Estimated by a model fitted to DFT

* monoclinic Ga2O3, pair made of substitutional silicon on the gallium site and substitutional yttrium on the gallium site (SiGa–YGa): ML-predicted DFT-HSE06 association energy for Si_Ga• + Y_Ga× ⇌ (Si_Ga–Y_Ga)• (positive if bound) 0.1 eV
* monoclinic ZrO2 [P2_1/c, no. 14], pair made of substitutional indium on the zirconium site and substitutional strontium on the zirconium site (InZr–SrZr): ML-DFT-HSE06 association energy for neutral pair from neutral constituents (positive if bound) 0.85 eV
* diamond-cubic Ge [Fd-3m], Te on Ge's site next to interstitial Fe: surrogate DFT-HSE06 association energy for neutral pair from neutral constituents (positive if bound) 0.17 eV
* zinc-blende InP [F-43m], vacancy of In next to interstitial Co: ML-estimated DFT-HSE06 association energy for Va_In′′′ + Co_i• ⇌ (Va_In–Co_i)′′ (positive if bound) 1.81 eV